Estimates from a network trained on simulations for real and hypothetical materials.

With ML-r2SCAN+rVV10, we obtain for Fm-3m Mg2Sn(111) on R-3m PtCoO2(0001) a smallest cross-interface atomic separation of 2.44 angstrom.
With ML-r2SCAN+rVV10, we obtain for P63/mmc Mg(10-10) on R-3m RbTmS2(10-14) a smallest cross-interface atomic separation of 2.52 angstrom.
Calculations on a film of C2/m CuAl(11-2) on F-43m TaRuSb(110) with ML-r2SCAN+rVV10 yield a smallest cross-interface atomic separation of 2.49 angstrom.
Calculations on a film of Cmcm SrSn(010) on Fm-3m LuN(100) with ML-r2SCAN+rVV10 yield a smallest cross-interface atomic separation of 2.71 angstrom.